These calculated values have been blurred a little, so none is exact

Q: What does approximate HSE06 give for C on O's site next to C on O's site in HfO2 [Pca21] (remark: a level of C_O–C_O may be missing)?
A: The transition level above valence band (-2/-4) is 5.45 eV.

Q: What does approximate HSE06 give for $\mathrm{Y_{Al}}$-$\mathrm{Zr_{Al}}$ in corundum (aluminum oxide)?
A: The transition level above valence band (+1/0) is 6.5 eV.